Machine-learning estimates for possibly hypothetical materials (not simulated directly).

rhombohedral ordered KTa0.75Nb0.25O3 (space group R-3m) / ML-r2SCAN / mean lattice thermal conductivity with one isotope of each element at 300 K by the Boltzmann equation in r2SCAN: 4 W/(m K)
monoclinic La2GeTe4 (space group C2/m) / ML-r2SCAN+rVV10 / mean lattice thermal conductivity with one isotope of each element at 300 K by the Boltzmann equation in r2SCAN: 0.7 W/(m K)
orthorhombic ordered Ga0.5Al0.5Sb (space group Pmn21), absolute temperature 300 K / ML-r2SCAN+rVV10 / isotopically pure lattice thermal conductivity: 35 W/(m K)
rhombohedral Ni2FeAsO6 (space group R3), absolute temperature 300 K / ML-r2SCAN+U / isotopically pure lattice thermal conductivity: 14 W/(m K)
cubic Rb2PtCl6 (rubidium hexachloroplatinate) (space group Fm-3m), absolute temperature 300 K / ML-r2SCAN+rVV10 / isotopically pure lattice thermal conductivity: 1.0 W/(m K)
triclinic Ce3P3Se4S8 (space group P-1), absolute temperature 300 K / ML-r2SCAN+rVV10 / isotopically pure lattice thermal conductivity: 1.0 W/(m K)
monoclinic Ga3CuSiMoS8 (space group P2/c) / ML-r2SCAN+rVV10 / mean lattice thermal conductivity with one isotope of each element at 300 K by the Boltzmann equation in r2SCAN: 6 W/(m K)
trigonal BiGaWO6 (space group P-31c), temperature: 300 / ML-r2SCAN / mean lattice thermal conductivity with one isotope of each element at 300 K by the Boltzmann equation in r2SCAN: 2.1 W/(m K)
Sc2WN4 (space group Cm) / ML-r2SCAN / mean lattice thermal conductivity with one isotope of each element at 300 K by the Boltzmann equation in r2SCAN: 13 W/(m K)
rhombohedral Ra6HoSc(BO3)6 (space group R-3), absolute temperature 300 K / ML-r2SCAN / isotopically pure lattice thermal conductivity: 1.5 W/(m K)
monoclinic Tl2P2S6 (space group P21) / ML-r2SCAN / mean lattice thermal conductivity with one isotope of each element at 300 K by the Boltzmann equation in r2SCAN: 0.4 W/(m K)
monoclinic La4ZnGeTe8 (space group C2/m) / ML-r2SCAN+rVV10 / mean lattice thermal conductivity with one isotope of each element at 300 K by the Boltzmann equation in r2SCAN: 0.5 W/(m K)
monoclinic NaFeNi2Sb2O12 (space group C2), absolute temperature 300 K / ML-r2SCAN+U / isotopically pure lattice thermal conductivity: 7 W/(m K)
monoclinic Sc2Be4HgTe7 (space group Pm), absolute temperature 300 K / ML-r2SCAN / isotopically pure lattice thermal conductivity: 2.9 W/(m K)
monoclinic Ba3La2UN6 (space group C2/m), absolute temperature 300 K / ML-r2SCAN / isotopically pure lattice thermal conductivity: 2.2 W/(m K)
monoclinic V2SiTe4 (space group P21/c), temperature: 300 / ML-r2SCAN+rVV10 / mean lattice thermal conductivity with one isotope of each element at 300 K by the Boltzmann equation in r2SCAN: 8 W/(m K)
hexagonal Ac3CuSiSe7 (space group P63), absolute temperature 300 K / ML-r2SCAN+rVV10 / isotopically pure lattice thermal conductivity: 1.8 W/(m K)
tetragonal Sr3Al2O6 (tristrontium aluminate) (space group I4/mmm) / ML-r2SCAN+rVV10 / mean lattice thermal conductivity with one isotope of each element at 300 K by the Boltzmann equation in r2SCAN: 9 W/(m K)
cubic Ca2ZnH6 (space group Fm-3m), absolute temperature 300 K / ML-r2SCAN / isotopically pure lattice thermal conductivity: 7 W/(m K)
orthorhombic Hg2SiS3 (space group Pnma), temperature: 300 / ML-r2SCAN / mean lattice thermal conductivity with one isotope of each element at 300 K by the Boltzmann equation in r2SCAN: 0.7 W/(m K)
rhombohedral Zr2FePtSb2 (space group R3m), absolute temperature 300 K / ML-r2SCAN / isotopically pure lattice thermal conductivity: 12 W/(m K)
monoclinic CaVHSiO4 (space group C2/c), absolute temperature 300 K / ML-r2SCAN+U / isotopically pure lattice thermal conductivity: 6 W/(m K)
orthorhombic NdBiAl2O6 (space group Imm2) / ML-r2SCAN / mean lattice thermal conductivity with one isotope of each element at 300 K by the Boltzmann equation in r2SCAN: 4 W/(m K)
orthorhombic InTaO4 (indium tantalate) (space group Pnna) / ML-r2SCAN+rVV10 / mean lattice thermal conductivity with one isotope of each element at 300 K by the Boltzmann equation in r2SCAN: 8 W/(m K)
trigonal ordered K1.2Na0.8UO4 (space group P-3), absolute temperature 300 K / ML-r2SCAN / isotopically pure lattice thermal conductivity: 1.5 W/(m K)
Gd2SI4 (space group C2/c), at 300 K / ML-r2SCAN / isotopically pure lattice thermal conductivity: 0.5 W/(m K)
orthorhombic NaAuSe (space group Cmcm) / ML-r2SCAN+rVV10 / mean lattice thermal conductivity with one isotope of each element at 300 K by the Boltzmann equation in r2SCAN: 1.3 W/(m K)
monoclinic BaSb2Se4 (space group Cc) / ML-r2SCAN / mean lattice thermal conductivity with one isotope of each element at 300 K by the Boltzmann equation in r2SCAN: 0.4 W/(m K)
SrSmCuO3Cl (space group P4/nmm), at 300 K / ML-r2SCAN / isotopically pure lattice thermal conductivity: 3 W/(m K)
triclinic La2Co2CuS7O28 (space group P-1), absolute temperature 300 K / ML-r2SCAN / isotopically pure lattice thermal conductivity: 1.1 W/(m K)
rhombohedral Y3CrO6 (space group R-3) / ML-r2SCAN / mean lattice thermal conductivity with one isotope of each element at 300 K by the Boltzmann equation in r2SCAN: 14 W/(m K)
Mg2HgSe3 (space group P21/c), at 300 K / ML-r2SCAN+rVV10 / isotopically pure lattice thermal conductivity: 0.8 W/(m K)